Machine-learning estimates, not calculations

{"compound": "4H-silicon carbide", "space_group": "P6₃mc", "system": "In_Si-Fᵢ complex", "method": "surrogate HSE06", "binding energy of the complex for neutral pair from neutral constituents (positive = bound) [eV]": 2.24}
{"compound": "bixbyite indium oxide", "system": "F_O-Niᵢ complex", "method": "ML-estimated HSE06", "binding energy of the complex for neutral pair from neutral constituents (positive = bound) [eV]": 0.14}